Estimated by a model fitted to DFT

{"formula": "hexagonal La2O3", "sg": "P-3m1", "case": "As on La's site next to Ge on La's site", "xc": "ML-HSE06", "binding energy (attraction positive) for As_La(0) + Ge_La(-1) → As_La–Ge_La(-1) [eV]": 0.67}
{"formula": "θ-Al2O3", "case": "substitutional Nb on the Al sublattice next to an Al interstitial", "xc": "estimated HSE06", "energy lowering upon pairing, Nb_Al(0) + Al_i(+1) → Nb_Al–Al_i(+1) [eV]": 1.38}